amorphous Zn85Mg15 oxide by ML-r²SCAN+rVV10 (remark: a learned potential made the glass) -> elastic modulus (E) 91 GPa
SrLiCaAlN$_6$ in P2$_1$/c by ML-r2SCAN -> electron band mass 1.5 mₑ